According to an ML model of the bands' velocities (r2SCAN, with PBEsol's spin-orbit correction), Y4Sc2Te3C3 in C2/m has a plasma energy in r2SCAN of 1.4 eV.
According to ML-r2SCAN with hybrid band edges, an a-Si0.6Zr0.4O2 gate dielectric on monolayer tungsten disulfide (remark: a learned potential made the glass; this method failed a lab check) has an electron barrier of 2.0 eV.
According to ML-r2SCAN, MnFeRu4CeSb in P4/mmm has an estimated band gap of 0.0 eV.
According to ML-r2SCAN, amorphous Si47Zr25Ge20Mg8 oxide (remark: a learned potential made the glass) has a static dielectric constant of 8.
At the ML-r2SCAN level, praseodymium oxybromide (PrOBr) in P4/nmm shows a hole mass of 1.8 m_e.
At the ML-r2SCAN level, a stack with Ac oxide between amorphous SiO2 and amorphous HfO2 at a coverage of 3.6×10¹⁴ cations/cm² (remark: a learned potential made the glass; this method failed a lab check; the HfO2 is largely crystalline) shows a threshold shift of -0.60 V.
According to ML-r2SCAN, SrAuAl3 in I4mm has an energy of formation of -0.5 eV/atom.
At the ML-r2SCAN+rVV10 with HSE06 band edges level, the aluminum(001)–carbon(110) (diamond structure) interface shows an electron barrier of 4.1 eV.
According to ML-r2SCAN+rVV10, amorphous Sr87Si7Zr6 oxynitride with 48% N (remark: a learned potential made the glass) has a formation energy of -2.0 eV/atom.
According to an ML model of the study of a defect (r2SCAN+rVV10, against HSE06's band edges), interstitial Co in HfGeI2Br2ClO in C2/c (remark: further charges may be stable) has a defect's formation energy in mid-gap, under the growth that favours it of 1.4 eV.
At the ML-r2SCAN level, the (113) surface of CoAu in P4/mmm shows a surface energy of 1.3 J/m2.
At the ML-r2SCAN level, amorphous HfO2-Al2O3-TiO2 (molar ratio 42.2:20.5:37.3) (remark: a learned potential made the glass) shows a static dielectric constant of 18.
At the ML-DD-RSH-CAM with spin-orbit coupling level, Cu2Zn2Te3S in C2 shows an estimated band gap of 0.6 eV.
According to ML-r2SCAN+rVV10, Fm-3m magnesium sulfide (100) on top of Fm-3m cesium fluoride (110) (remark: this method failed a lab check) has a work of separation of 0.5 J/m².
According to ML-r2SCAN, CaY15Sc35Ir7 in P-62m has a plasma frequency of 1.3 eV.
According to ML-r2SCAN+rVV10, amorphous Zn85In15 oxide (remark: a learned potential made the glass) has a Young's modulus of 92 GPa.